Machine-learning estimates, not calculations

[ML-HSE06] Cu2O in Pn-3m, magnesium at a copper site next to a Zr_Cu substitution: binding energy in the neutral charge state = 0.83 eV
[ML-predicted r2SCAN] C in Fd-3m, Au on C moving with a neighbouring V_C in charge state -1, diamond-cubic: energy barrier for diffusion (excluding formation) = 9.73 eV
[ML-HSE06] monoclinic ZrO2, Ba in place of one Zr atom paired with N in place of one O atom (remark: shallow levels aren't counted): E_C − ε(+5/+3) = 4.58 eV
[ML-r2SCAN] WSe2, interstitial S atom in charge state 0, bulk 2H: activation energy for migration = 1.06 eV
[ML-DFT-HSE06] corundum (Al2O3), complex formed by a Fe-on-Al substitution and vanadium in an interstitial position (remark: shallow levels aren't counted): transition level above valence band (-1/-2) = 7.35 eV
[surrogate HSE06] In0.5Ga0.5As, with In and Ga in alternate (001) planes (the real alloy is mostly random), Y substituting for Ga paired with interstitial N at nearest-neighbour distance (remark: shallow levels aren't counted): transition level above valence band (+1/0) = 0.27 eV
[surrogate HSE06 hybrid DFT] diamond cubic silicon in Fd-3m, defect pair of a vanadium interstitial defect and a chlorine interstitial defect (remark: shallow levels aren't counted): (2+/+) double donor level above the valence band = 0.43 eV
[ML-predicted HSE06] 4H-SiC in P63mc, extra F atom between lattice sites as a nearest neighbour of a single Be atom replacing C: pair binding energy for a Fermi level at the conduction band's bottom = -0.62 eV
[ML-predicted HSE06] ZnTe in F-43m, first-neighbour pair formed by a single F atom replacing Te and Ga substituting for Zn (remark: shallow levels aren't counted): E_C − ε(+2/0) = 1.18 eV
[surrogate HSE06] wurtzite AlN, complex of Si substituting for Al and W replacing an Al atom: pair binding energy (Si_Al(+1) + W_Al(-1) → Si_Al–W_Al(0)) = 0.75 eV
[surrogate HSE06] HfZrO4 in Pc, In on Hf's site next to W on Zr's site, an ordered alloy: pair binding energy (In_Hf(-1) + W_Zr(-4) → In_Hf–W_Zr(-5)) = -0.29 eV
[estimated HSE06] bulk hexagonal BN, Hf at a B site next to a Se atom occupying a N site: binding energy (positive if they attract) (Hf_B(0) + Se_N(+1) → Hf_B–Se_N(+1)) = 0.79 eV
[ML-predicted HSE06] fluorite CaF2, Te(F) diffusing via V(F) [0]: migration barrier = 2.41 eV
[ML-estimated HSE06] polar orthorhombic HfO2, vacant Hf site paired with a vacant Hf site: binding energy (positive if they attract) (between neutral defects) = 1.51 eV
[estimated r2SCAN] wurtzite GaN, interstitial Cl atom in charge state +3: migration barrier = 1.5 eV
[ML-predicted HSE06] wurtzite ZnO, Sc_Zn substitution beside a Mo_Zn substitution: complex binding energy for total charge +3 = -0.85 eV
[ML-predicted HSE06] AlAs in F-43m, interstitial Si atom in the +2 charge state, zinc-blende: diffusion barrier = 1.25 eV
[estimated r2SCAN] β-Ga2O3, Ag(i) with charge +2: migration energy = 0.29 eV
[surrogate HSE06] SiGe, ordered as zinc blende (the real alloy is random), Ga on Si's site next to Sc on Si's site: binding energy when E_F lies at mid-gap = -0.31 eV
[surrogate HSE06] rutile GeO2, nearest-neighbour pair of the C_Ge substitutional defect and the Li_i defect: binding energy for C_Ge(0) + Li_i(+1) + 2 e⁻ → C_Ge–Li_i(-1) = 0.77 eV
[ML-HSE06] sinoite (Si2N2O), nearest-neighbour configuration of substitutional Be on the Si site and a vacant Si site (remark: shallow levels aren't counted): -5/-6 level, VBM-referenced = 5.31 eV
[ML-estimated HSE06] cubic ZnSe, substitutional magnesium on the zinc sublattice paired with yttrium on the zinc site: binding energy (positive if they attract) (Fermi level at mid-gap) = 0.05 eV
[surrogate HSE06] zinc-blende GaAs, Mo on Ga's site next to a vacancy of As: energy lowering upon pairing, Mo_Ga(-1) + v_As(-1) → Mo_Ga–v_As(-2) = 1.24 eV
[estimated HSE06] beta-Si3N4, first-neighbour pair formed by a single Sn atom replacing Si and substitutional Ge on the Si site: binding energy in the neutral charge state = -0.09 eV
[ML-predicted HSE06] rutile TiO2, Fe_Ti-V_Ti pair (remark: shallow levels aren't counted): location of ε(-4/-5) above the valence band edge = 1.27 eV
[surrogate HSE06] zinc-blende GaP in F-43m, As_P substitutional defect in the first coordination shell of O at a site normally held by P (remark: shallow levels aren't counted): CBM-referenced depth of ε(+1/-1) = 0.92 eV
[ML-estimated HSE06] cubic Y2O3 in Ia-3, nearest-neighbour configuration of Se on the O sublattice and Zn occupying one Y site: Fermi-level-dependent binding energy at the conduction band's bottom = 1.09 eV
[estimated hybrid DFT (HSE06)] c-In₂O₃, complex formed by vanadium at an interstitial site and substitutional gallium on the indium site: binding energy (positive if they attract) (between neutral defects) = 0.49 eV
[estimated r2SCAN] SiO2, interstitial Ga atom with charge -1, α-quartz: migration barrier = 0.73 eV
[estimated HSE06] germanium, Zn-on-Ge substitution directly beside an interstitial Ge atom: complex binding energy for total charge 0 = 1.9 eV
[estimated HSE06] WS2 in P63/mmc, diffusing Ga interstitials with charge -1, bulk 2H: long-range migration barrier = 1.16 eV
[ML-HSE06] 2H-MoS2 in P63/mmc, one Zn atom in place of a host Mo atom with an extra Mn atom between lattice sites as its nearest neighbour: binding energy (positive if they attract) (Zn_Mo(-1) + Mn_i(+2) → Zn_Mo–Mn_i(+1)) = 1.84 eV